# Surrogate-model predictions for known or invented materials

Compound, Space group, Case, Method, Remark, Transition level above valence band (0/-1) [eV]
monoclinic Ge1 La2 O9 Ti2, C2/m, Mg dopant on a La site, ML-r2SCAN with HSE06 band edges, further charges may be stable, 1.0
C2H3ClOS, Pnma, N on S's site, ML-r2SCAN with HSE06 band edges, further charges may be stable, 2.3
monoclinic B1 S2, P21/c, F dopant on a S site, ML-HSE06, further charges may be stable, 1.7
monoclinic Bi2 O5 Ra2, P21/m, Be dopant on a Bi site, ML-HSE06, further charges may be stable, 1.1
monoclinic Ag2 In2 O1 Se3, C2, vacancy on the O sublattice, ML-HSE06, further charges may be stable, 1.0
RbV2AsO8, P-3, Ni on V's site, ML-HSE06, further charges may be stable, 2.4
orthorhombic Ge1 O1, Pca21, Al dopant on a Ge site, ML-DD-RSH-CAM, further charges may be stable, 1.9
orthorhombic Ni2 O4 Pd1, Pbam, Fe dopant on a Ni site, ML-HSE06, further charges may be stable, 2.2
Pu3SnO8, P-1, Al on Pu's site, ML-r2SCAN with HSE06 band edges, further charges may be stable, 1.0
tetragonal Tm2Ge2O7, -, vacancy on the Tm sublattice, ML-r2SCAN with HSE06 band edges, further charges may be stable; 4f levels left out, 1.8
monoclinic Ga2 O8 Si2 Sr1, C2/c, Mg dopant on a Ga site, ML-HSE06, further charges may be stable, 1.1
tetragonal O2 Si1, I-42d, H interstitial, ML-r2SCAN with HSE06 band edges, further charges may be stable, 5.3